ML-r2SCAN+rVV10 with HSE06 band edges gives the single-layer h-BN/HfSiS interface (remark: this method failed a lab check) a Schottky barrier to the conduction band of 3.63 eV.
ML-HSE06 + SOC predicts that the Ga₀.₅In₀.₅As/AlAs heterojunction on GaAs(001) (remark: this method failed a lab check) has a conduction band step from In₀.₅Ga₀.₅As to AlAs of 0.47 eV.
ML-PBEsol + SOC predicts that SnPtTe (tin platinum telluride) in P2₁3 has a resistivity ρ at 300 K of 43.7 μΩ cm.
an ML model of a learned potential predicts that amorphous Al44Sr35Se21 oxide has a dens. of 3.67 g/cm³.
ML-r²SCAN predicts that the (110) facet of Fe₈Co₃N₁₀ (iron cobalt nitride) in P4/mmm has an E_vac − EF of 4.46 eV.
ML-r²SCAN predicts that CaNiAsO6 in P6322 has a shear modulus μ of 66 GPa.
ML-r2SCAN+rVV10 with HSE06 band edges gives GeTe(110) (Fm3̄m)/YF₃(010) (Pnma) a valence band step from YF₃ to GeTe of 6.12 eV.
ML-r²SCAN predicts that amorphous Ga75Zn25 oxide (remark: a learned potential made the glass) has a zero-frequency dielectric constant of 11.5.
ML-HSE predicts that amorphous Si₀.₈₇Ti₀.₁₃ON₀.₆₇ (remark: a learned potential made the glass) has a predicted band gap Eg including band-tail states of 3.04 eV.
ML-r²SCAN gives Ca₂PbO₄ (calcium lead oxide) in Pbam (remark: without LO-TO splitting) a maximum zone-center phonon frequency (no LO-TO splitting) of 558 cm^-1.
ML-GGA-PBEsol gives SrCo₅P₃ (strontium cobalt phosphide) in Cmcm a formation enthalpy of -0.78 eV per atom.
ML-r2SCAN+U gives F₁₆FeLi₃MnNi₃ in P2₁/c an electron band mass of 13.3 m₀.